Estimates, from a fitted model

# ML-estimated bandgap [eV]; ML-estimated static dielectric constant
F8Pb2.7SnSr0.3, 4.56 32.1
RhInS3, 1.16 17.4
Nb2CuCs3Se12, 1.26 9.4
Tb10SiSe4O13, 3.06 15.6
Mg0.6Zn0.4O, 5.32 12.6
In8S3.38Te11.62, 1.17 21.3
Ga0.85Ge0.15As, 1.23 13.8
Cs2TeBr4I1.97F0.03, 1.78 8.8
Li2Cd0.9Zn0.1SiS4, 3.66 7.7
Cu1.74Ag0.26CdSnSe4, 0.93 12.7
Ba1.9Ca0.1SrAs2, 1.32 18.9
Tb1.2Ga0.8SnS5, 1.96 15.5
As4N5, 2.40 10.8
La4S3Cl6, 4.28 12.4
Rb0.2Cs0.8BF4 (Pnma), 10.44 4.52
AgBiS1.48Se0.52, 0.81 80
Ga1.02Sb0.98Se0.15, 0.68 15.8
Mg0.04Fe1.96O3, 2.18 21.9
RuHoS3, 0.69 17.9
Cu2HfRb2S5, 1.89 10.9
In0.92Ga0.08Sb, 0.23 17.2
Na2In2SiS5.4Se0.6, 3.16 8.5
Bi2HoRbSI8, 1.58 15.6
Bi0.12Pr2.88ClO4, 4.04 17.2